Q: What does ML-r2SCAN+rVV10 give for the (100) surface of Ca3SnS4 [I222, orthorhombic]?
A: The ionization potential is 4.3 eV.